Approximate values: calculated results with some random noise added.

The electron barrier height that approximate r2SCAN with HSE06 band edges assigns to RhSi on Si(001) (remark: this method failed its lab check) is 0.7 eV.
System: a Sb (0001)/LaInO3 (100) (orthorhombic perovskite type) stack; functional: approximate r2SCAN+rVV10 with HSE06 band edges; electron barrier height: about 1.5 eV.
Going by approximate r2SCAN with HSE06 band edges, the electron barrier height for Yb in contact with α-Ga2O3 (0001) (remark: this method failed its lab check) should be -0.7 eV.
Approximate r2SCAN+rVV10 with HSE06 band edges predicts the electron barrier height for the TaS2–1L-WSe2 interface (remark: this method failed a lab check: a barrier's change between two contacts, against spectra) to be 1.6 eV.
Using approximate r2SCAN with HSE06 band edges, we find that the electron barrier height for Y5Si3 on Si(001), with segregated In (remark: this method failed its lab check) is about -0.16 eV.
The electron barrier height for a NiAl (110)/MgO (001) (rock salt type) stack, according to approximate r2SCAN+rVV10 with HSE06 band edges, is about 3.31 eV.
Here the electron barrier height for a film of Fm-3m TiN (100) on Pnma GeSe (100) (remark: this method failed a lab check: a barrier's change between two metals on one substrate) is given by approximate r2SCAN+rVV10 with HSE06 band edges as 0.0 eV.
In this work, the electron barrier height for TiIr on ZnO(000-1) (remark: this method failed its lab check) at the approximate r2SCAN with HSE06 band edges level is -0.59 eV.
Using approximate r2SCAN+rVV10 with HSE06 band edges, we find that the electron barrier height for a film of P63/mmc Ti3Al (0001) on R-3c AlF3 (10-11) (remark: this method failed a lab check: a barrier's change between two metals on one substrate) is about 2.3 eV.
Checked the approximate r2SCAN with HSE06 band edges electron barrier height for Dy in contact with GaP (100) (remark: this method failed a lab check: a barrier's change between two contacts on one III–V crystal; this method failed a lab check: a barrier's change between two nitrides or other such compounds on Si or Ge; 4f levels left out) and got about 0.97 eV.
The approximate r2SCAN with HSE06 band edges value of the electron barrier height for V2AlC in contact with ZnO (000-1) (remark: this method failed its lab check) is 0.10 eV.
Turning to Gd in contact with AlGaN2 (000-1) (remark: this method failed its lab check; 4f levels left out), the approximate r2SCAN with HSE06 band edges electron barrier height amounts to about 1.09 eV.
Question: For a film of Fm-3m LuS (100) on Pnma BaCu2S2 (100) (remark: this method failed a lab check: a barrier's change between two metals on one substrate), what is the electron barrier height in approximate r2SCAN+rVV10 with HSE06 band edges? Answer: 0.71 eV.
Evaluating the electron barrier height for a Pd (111)/LiCl (110) (rock salt type) stack with approximate r2SCAN+rVV10 with HSE06 band edges gives about 4.68 eV.
Our approximate r2SCAN with HSE06 band edges estimate of the electron barrier height for WC in contact with AlGaN2 (10-10) (remark: this method failed its lab check) is about 1.80 eV.
Here the electron barrier height for an Ir (001)/LaAlO3 (11−20) (rhombohedral perovskite type) stack is given by approximate r2SCAN+rVV10 with HSE06 band edges as 1.81 eV.
Result for ZrGe2 in contact with AlN (000-1) (remark: this method failed its lab check), approximate r2SCAN with HSE06 band edges level, electron barrier height: about 2.34 eV.
